Surrogate-model predictions

- CaZn2As2(10-11)/Ca3BN3(110): ML-r²SCAN+rVV10 separation work 0.79 J/m2